Approximate values: calculated results with some random noise added.

For the Al_Si–Li_i pair in α-quartz silica, we find the approximate PBE0 binding energy (positive if they attract) (Al_Si(-1) + Li_i(+1) → Al_Si–Li_i(0)) to be about 1.7 eV.
For bismuth occupying Ge or Si lattice sites at the interface of germanium on (001)-oriented silicon (1.69×10¹⁴ cm⁻²), we find the approximate r2SCAN meta-GGA segregation energy (from the interior of Ge) to be -0.11 eV.
For interstitial phosphorus diffusion in cubic GaSb (gallium antimonide) (#216, zinc-blende, 1- charge state) (remark: The final single points moved r2SCAN's barrier by +0.25 eV, so it depends on the k-points, or on which electronic state a run finds), we find the approximate HSE06 hybrid DFT migration barrier (in all three dimensions) to be 1.19 eV.
For aluminum occupying Ge or Si lattice sites at the interface of germanium on (111)-oriented silicon (1.95×10¹⁴ cm⁻²), approximate HSE06 hybrid DFT gives the segregation energy (from the interior of Si) as -0.52 eV.
The approximate HSE06 hybrid DFT number for the segregation energy (from the interior of Si) of zinc substituted for germanium or silicon at the interface of Si0.75Ge0.25 grown on Si(001) (1.69×10¹⁴ cm⁻²) (remark: the alloy is an ordered stand-in) is -0.3 eV.
As for C in place of Ge or Si at the interface of Ge on Si0.25Ge0.75(001) (0.79×10¹⁴ per cm²) (remark: the alloy is an ordered stand-in), the shift of the band offsets (Ge less Si0.25Ge0.75) with approximate r2SCAN meta-GGA comes out at 0.0 eV.
Within approximate r2SCAN meta-GGA, the lowest energy found relative to the nearest pair (charge +1, 3.61 Å apart) for Be on Si's site next to Cl on C's site in 4H-SiC (P63mc) comes to 2.05 eV.
